FePaMoO7 (R3) / ML-r²SCAN+U (remark: without LO-TO splitting) / ω_max(Γ): 929 cm-1
InSb/Al0.625Ga0.375As0.3125Sb0.6875 interface on GaSb(001) / ML-HSE06 + SOC (remark: this method failed a lab check) / valence band discontinuity ΔEv (positive if higher in InSb): 0.64 eV
α-tantalum, dilute Si solute / ML-r2SCAN / dissolution energy from the elemental solute: -0.68 eV
K2HgHfTeO3 (Cm) / ML-r²SCAN and r²SCAN+rVV10 / low-frequency dielectric constant: 13.3
orthorhombic Ba5Sb4 (#64), O on the Sb site (O_Sb), at the chemical potential limit most favorable to the defect / ML-r²SCAN+rVV10 with HSE06 band edges (remark: further charges may be stable) / defect formation energy E^f for a mid-gap Fermi level: 1.76 eV
Bi2Se3(0001) on BaZrO3(100) / ML-r²SCAN+rVV10 with HSE06 band edges / valence band discontinuity ΔEv (positive if higher in Bi2Se3): 0.48 eV
Sb(0001) on AlF3(11−20) (rhombohedral trifluoride structure) / ML-r²SCAN+rVV10 with HSE06 band edges / Ec − EF at the interface: 1.61 eV
monoclinic Re3ScPrSi3B3 (#15) / ML-r2SCAN / modulus of rigidity: 119 GPa
cubic hafnium carbide (#216) / ML-HSEsol / low-frequency dielectric constant: 16.6
trigonal Bi2Mn4Hf2O9 (#164), neutral Bi vacancy (V_Bi), Bi-rich limit / ML-r2SCAN / defect formation enthalpy ΔHf: 0.59 eV
orthorhombic Ho2SeS2 (#62) / ML-HSE06 (remark: 4f levels left out) / estimated energy gap: 1.20 eV
orthorhombic AlY3GeTe6S2 (#19) / ML-r2SCAN / E_f: -1.25 eV atom⁻¹